ML-r²SCAN with HSE06 band edges predicts that a fluorine dopant on an oxygen site in Sc2Ge2O7 (scandium pyrogermanate) (C2/c) (in the growth that favours it most) (remark: further charges may be stable) has a formation energy in the 0 charge state with the Fermi level at the valence band maximum of 2.0 eV. ML-r²SCAN+rVV10 with HSE06 band edges gives Te on Se's site in Ge4Se3Te (P-1) (in the growth that favours it most) (remark: further charges may be stable) a formation energy in the 0 charge state with the Fermi level at the valence band maximum of 0.0 eV.